Estimates, from a fitted model

# ML-estimated forbidden gap [electronvolts]; ML-estimated melting point [K]
Ba2SnS2Se2 2.2 1400
CoSbSe 0.41 1300
Rb2LiSnI2Br5 1.9 610
SnH5CI2.37Br0.63N2 1.7 530
Si0.25Ge0.75O2 5.7 1400
Sr0.45Zn0.55O 3.9 1800
KGd(ZrO3)2 5.1 2400
YbCo2O4 1.8 2000